Surrogate-model predictions for known or invented materials (not first-principles results):

Formula  Symmetry  System  Functional  Energy cost of swapping two nearby atoms [eV]
TiPtSn₂  No. 129  Pt–Sn antisite pair, charge: 0  ML-r2SCAN  1.54
Ra₂LaAsO₆  No. 225  Ra–La antisite pair, charge: 0  ML-r2SCAN  2.12
CaAuTh₃  No. 107  Au–Th antisite pair, charge: 0  ML-r2SCAN  1.16
TiRu  No. 221  Ru–Ti antisite pair, charge: 0  ML-r2SCAN  3.66